Estimates for ideal, clean interfaces

BaO-terminated BaZrO3(001)–Sc(0001) interface; estimated r2SCAN+rVV10 (remark: this method failed a lab check: a work of adhesion's change between two substrates); work of separation: 1.37 J/m²
CaCu5-type ThIr5(0001)/rutile-type IrO2(100) interface; estimated r2SCAN+rVV10; work of separation: 3.72 J/m²
Im-3m Nb(100) on P21/c TaON(100); estimated r2SCAN+rVV10 (remark: this method failed a lab check: work of separation); work of separation: 2.78 J/m²
C2/m TaTe2(20-1) on Pm-3m Fe4N(111); estimated r2SCAN+rVV10; work of separation: 1.69 J/m²
B2 PrCd(110)/tetragonal TaRu(111) interface; estimated r2SCAN+rVV10; work of separation: 3.38 J/m²
cubic TiIr3(100)/orthorhombic NiGe(001) interface; estimated r2SCAN+rVV10; work of separation: 4.02 J/m²
body-centered cubic Li(110)/tetragonal Ga2AsP(112) [zincblende (110)] interface; estimated r2SCAN+rVV10 (remark: this method failed a lab check: work of separation); work of separation: 1.74 J/m²
MoB(110)–Os(0001) interface; estimated r2SCAN+rVV10 (remark: this method has passed no lab check, and failed one on pairs that react); work of separation: 4.72 J/m²
Pnnm CrB4(100) on P213 FeSi(100); estimated r2SCAN+rVV10 (remark: this method failed a lab check: work of separation); work of separation: 4.4 J/m²
full-Heusler Co2MnAl(100)/cubic SrZrO3(110) interface; estimated r2SCAN+rVV10 (remark: this method failed a lab check: work of separation); work of separation: 1.73 J/m²
P42/mnm MgTa2O6(100) on I41/amd ZrSiO4(110); estimated r2SCAN+rVV10; work of separation: 2.32 J/m²
cubic V3Sb(100)/orthorhombic NiGe(011) interface; estimated r2SCAN+rVV10; work of separation: 2.97 J/m²
tetragonal WB(001)/FeB-type ZrGe(110) interface; estimated r2SCAN+rVV10; work of separation: 2.81 J/m²
P63/mmc Zr(10-10) on Fd-3m LiGa(100); estimated r2SCAN+rVV10; work of separation: 2.39 J/m²
Fddd TiSi2(111) on P4/mbm Hf3Ge2(110); estimated r2SCAN+rVV10; work of separation: 3.51 J/m²
Ir(001) on TiSi(001) (FeB structure); estimated r2SCAN+rVV10 (remark: this method has passed no lab check, and failed one on pairs that react); work of separation: 4.86 J/m²